Surrogate-model predictions

## InGaZnO₄ (P2/m), Zr–F defect pair (Zr_Zn–Fᵢ), an ordered alloy
ML-DFT-HSE06 results
binding energy for p-type limit, EF = Ev (isolated defects minus complex): -0.05 eV

## alpha-Ge, Sn–C defect pair (Sn_Ge–Cᵢ)
estimated DFT-HSE06 results
binding energy for p-type limit, EF = Ev (isolated defects minus complex): 0.22 eV

## alpha-quartz SiO₂, K–Li defect pair (K_Si–Liᵢ)
ML-predicted DFT-HSE06 results
binding energy for K_Si²⁻ + Liᵢ⁺ -> (K_Si-Liᵢ)⁻ (isolated defects minus complex): 3.13 eV

## 4H-SiC (P6₃mc), Ga–Li defect pair (Ga_Si–Liᵢ)
estimated DFT-HSE06 results
binding energy for Ga_Si⁻ + Liᵢ⁺ -> (Ga_Si-Liᵢ)⁰ (isolated defects minus complex): 0.78 eV